{"compound": "Rh₄ZnSi₂", "space_group": "C2/m", "method": "ML-r2SCAN", "predicted band gap [eV]": 0.00}
{"compound": "KRaDyWO₆", "space_group": "F4̄3m", "method": "ML-r2SCAN+rVV10", "remark": "4f levels left out", "predicted band gap [eV]": 2.92}